Estimates from a network trained on simulations (not first-principles results)

According to ML-DFT-r2SCAN, FeH3Pd8 [R-3m, rhombohedral] has a compressional wave velocity of 4.75 km/s.
According to ML-DFT-r2SCAN, Ag2Ca6Rh [P-62m, hexagonal] has a compressional wave velocity of 3.88 km/s.
At the ML-DFT-r2SCAN level, Y5MgPt4 [Pmmn] shows a compressional wave velocity of 3.76 km/s.
At the ML-DFT-r2SCAN level, Nb4PtRhSc2 [Amm2, orthorhombic] shows a compressional wave velocity of 5.14 km/s.
At the ML-DFT-r2SCAN level, Co2SiW2 [Cmmm, orthorhombic] shows a compressional wave velocity of 5.95 km/s.
According to ML-DFT-r2SCAN, Al2O6SnZn [R3, rhombohedral] has a compressional wave velocity of 7.71 km/s.
At the ML-DFT-r2SCAN level, AgGa3La3Ni5Sn2 [P4/mbm, tetragonal] shows a compressional wave velocity of 4.09 km/s.
According to ML-DFT-r2SCAN, Pd3Ti4 [R-3, rhombohedral] has a compressional wave velocity of 5.24 km/s.
According to ML-DFT-r2SCAN, Nb3V8W [P3m1, trigonal] has a compressional wave velocity of 6.07 km/s.
According to ML-DFT-r2SCAN, La5Hf3Si5Ni4Sn2 [Immm] has a compressional wave velocity of 4.62 km/s.
According to ML-DFT-r2SCAN, Al3Ge [P-4m2, tetragonal] has a compressional wave velocity of 5.91 km/s.
At the ML-DFT-r2SCAN level, Al2Au3Ba [Cmcm, orthorhombic] shows a compressional wave velocity of 3.50 km/s.
According to ML-r2SCAN+rVV10, Cd3Ni3Y3Zn2 [Cmmm, orthorhombic] has a compressional wave velocity of 4.23 km/s.
According to ML-DFT-r2SCAN, Au2IrLa4Pt [P2/m, monoclinic] has a compressional wave velocity of 3.18 km/s.
At the ML-DFT-r2SCAN level, BiCa2O6Sc [P21/c, monoclinic] shows a compressional wave velocity of 6.76 km/s.
According to ML-r2SCAN+rVV10, AuBa8Cs [P-4m2, tetragonal] has a compressional wave velocity of 2.07 km/s.
At the ML-DFT-r2SCAN level, Ag3Sb [Pm-3m] shows a compressional wave velocity of 3.49 km/s.
At the ML-DFT-r2SCAN level, AlAs2Ti3 [P63/mmc, hexagonal] shows a compressional wave velocity of 6.45 km/s.
At the ML-DFT-r2SCAN level, NiSr3Zn2 [P-3m1, trigonal] shows a compressional wave velocity of 3.28 km/s.
According to ML-DFT-r2SCAN, Ca4Ge3IrRh3Ti [R3m, rhombohedral] has a compressional wave velocity of 4.68 km/s.
At the ML-DFT-r2SCAN level, Al2Au2MgSc [P-3m1, trigonal] shows a compressional wave velocity of 4.50 km/s.
According to ML-r2SCAN+rVV10, F2NbTe [P21/m, monoclinic] has a compressional wave velocity of 3.34 km/s.
At the ML-DFT-r2SCAN level, N4Sn9Ti3Zn12 [Immm, orthorhombic] shows a compressional wave velocity of 4.23 km/s.
At the ML-DFT-r2SCAN level, Ga8Ni3PdPt4Sr4 [P4/nmm, tetragonal] shows a compressional wave velocity of 3.87 km/s.
According to ML-DFT-r2SCAN, Tb5Ge3B [P63/mcm] has a compressional wave velocity of 4.04 km/s.
At the ML-DFT-r2SCAN level, PuCoPtMg [F-43m] shows a compressional wave velocity of 3.57 km/s.
At the ML-DFT-r2SCAN level, Au2Ga3O2Sc [Cm, monoclinic] shows a compressional wave velocity of 3.95 km/s.
At the ML-DFT-r2SCAN level, MgSb2SeSr2 [R3m, rhombohedral] shows a compressional wave velocity of 3.98 km/s.
At the ML-r2SCAN+U level, ordered Ba0.2Ca0.8FeO3 [Cmmm, orthorhombic] shows a compressional wave velocity of 7.67 km/s.
At the ML-DFT-r2SCAN level, CoInLi2N5Zn2 [P4/mmm, tetragonal] shows a compressional wave velocity of 6.11 km/s.
According to ML-r2SCAN+U, Ni7O10Sc2 [P-1, triclinic] has a compressional wave velocity of 7.40 km/s.
At the ML-DFT-r2SCAN level, filled skutterudite P12Ru4Sr shows a compressional wave velocity of 7.50 km/s.